Estimated by a model fitted to DFT

HfRu(100) [Pm-3m]/Sn(101) [I41/amd] by ML-estimated r²SCAN+rVV10 => work of interfacial separation 3.69 J m⁻²
ThRh3(110) [Pm-3m]/Bi2Ru2O7(110) [Fd-3m] by ML-estimated r²SCAN+rVV10 => work of interfacial separation 3.7 J m⁻²